A fitted model's guesses for possibly hypothetical materials

Rb3NbSe4 (No. 62) by ML-DFT (r2SCAN) -> r2SCAN-calculated ε_inf 4.03
ZnMoO4 (No. 88) by ML-DFT (r2SCAN) -> high-frequency dielectric constant 4.78
Cu2NiO4 (No. 15) by ML-hybrid DFT (HSE06) -> high-frequency dielectric constant 8.7
NbSi31 (No. 8) by ML-DFT (r2SCAN) -> r2SCAN-calculated ε_inf 12.5
Mg2SeBr2 (No. 157) by ML-HSE06, on the structure from r2SCAN+rVV10 -> electronic contribution to the relative permittivity at the HSE06 level 3.66
SrSc2O4 (No. 63) by ML-DFT (r2SCAN) -> high-frequency dielectric constant 4.19
Ca5(SbO4)3F (No. 24) by ML-DFT (r2SCAN) -> high-frequency dielectric constant 3.32
Pb3Y2MoO9 (No. 10) by ML-DFT (r2SCAN) -> high-frequency dielectric constant 5.54
Ca7Ga22O40 (Cm) by ML-DFT (r2SCAN) -> r2SCAN-calculated ε_inf 3.44
Rb3Ta4HgAsO15 (No. 2) by ML-DFT (r2SCAN) -> r2SCAN-calculated ε_inf 3.87
AgGa5Se4S4 (P-42m) by ML-DFT (r2SCAN) -> r2SCAN-calculated ε_inf 6.37
CaPbFeAlO5 (P212121) by ML-HSE06, on the structure from r2SCAN -> electronic contribution to the relative permittivity at the HSE06 level 4.51
Ca2AcAgSe3S (No. 6) by ML-DFT (r2SCAN) -> high-frequency dielectric constant 6.09
ZnIn3O7 (No. 62) by ML-PBEsol+U -> high-frequency dielectric constant 6.57
Ba(H2PO4)2·H2O (P-1) by ML-r2SCAN and r2SCAN+rVV10 -> high-frequency dielectric constant 2.46
BaLi3Al2CdF13 (No. 13) by ML-DFT (r2SCAN) -> high-frequency dielectric constant 2.13